ML-r2SCAN+D4 predicts that As4SeS2 [R-3m] has a B_0 of 34 GPa.
ML-r2SCAN gives monoclinic Ho8CuGe8W3 [P2_1/c] a B_0 of 107 GPa.
ML-r2SCAN predicts that tetragonal GaBiSrO4 [I4_1/amd] has a B_0 of 94 GPa.
ML-r2SCAN+rVV10 gives monoclinic ordered RbMg3.5Cd0.5TlTe5 [P2_1/c] a B_0 of 24 GPa.
ML-r2SCAN gives triclinic Al7InLuLa7O24 [P1] a B_0 of 193 GPa.
ML-r2SCAN predicts that rhombohedral Hf6C [R-3] has a B_0 of 123 GPa.
ML-r2SCAN gives monoclinic V10AsP13Pd3 [Pm] a B_0 of 142 GPa.
ML-r2SCAN gives orthorhombic Fe3SiC [Cmcm] a B_0 of 190 GPa.
ML-r2SCAN+rVV10 gives orthorhombic ordered Rb0.5Li0.5I [Pcca] a B_0 of 14 GPa.
ML-r2SCAN predicts that cubic Rh2Ni6Zn7Ca2 [Fd-3m] has a B_0 of 124 GPa.
ML-r2SCAN predicts that monoclinic Ca3Cr6B2Pt2N11 [P2_1/m] has a B_0 of 194 GPa.
ML-r2SCAN predicts that MnTiZnN [P63mc] has a B_0 of 132 GPa.
ML-r2SCAN+U gives orthorhombic Co6PbF14 [Cccm] a B_0 of 99 GPa.
ML-r2SCAN gives trigonal Ni10InAl4Sc [P-31m] a B_0 of 164 GPa.
ML-r2SCAN+rVV10 gives orthorhombic Bi2ZnCuNiBa [I2_12_12_1] a B_0 of 60 GPa.
ML-r2SCAN+U gives rhombohedral Re2W5O22 [R32] a B_0 of 28 GPa.
ML-r2SCAN predicts that tetragonal La4Sb2Te [I-42d] has a B_0 of 55 GPa.
ML-r2SCAN predicts that monoclinic GaMgTb [C2/m] has a B_0 of 62 GPa.
ML-r2SCAN+U gives orthorhombic FeTa3BaO10 [Pmc2_1] a B_0 of 158 GPa.
ML-r2SCAN predicts that cubic InMnRh2 [Fm-3m] has a B_0 of 176 GPa.
ML-r2SCAN+rVV10 predicts that monoclinic Cd2SrRb4GeCl12 [P2_1] has a B_0 of 26 GPa.
ML-r2SCAN+rVV10 gives hexagonal BaSHBr [P6_3mc] a B_0 of 20 GPa.
ML-r2SCAN predicts that orthorhombic GaAuNi3 [Pnma] has a B_0 of 184 GPa.
ML-r2SCAN+rVV10 gives tetragonal V2InYO8 [I-4m2] a B_0 of 152 GPa.
ML-r2SCAN+U gives rhombohedral Mn5K4Cs2Cl16 [R3m] a B_0 of 25 GPa.
ML-r2SCAN gives hexagonal MoVSi [P-62m] a B_0 of 223 GPa.
ML-r2SCAN predicts that orthorhombic MgPCuAg [Pmmm] has a B_0 of 91 GPa.
ML-r2SCAN predicts that Y2Zn16In [R3m] has a B_0 of 92 GPa.
ML-r2SCAN predicts that rhombohedral Au8Cu2Al2Mg3Sr [R-3m] has a B_0 of 95 GPa.
ML-r2SCAN gives orthorhombic Zn9Pd2La3 [Immm] a B_0 of 77 GPa.
ML-r2SCAN predicts that monoclinic Hf2SrNa2N4 [Cm] has a B_0 of 88 GPa.
ML-r2SCAN predicts that orthorhombic ZrHf3YN3 [F222] has a B_0 of 175 GPa.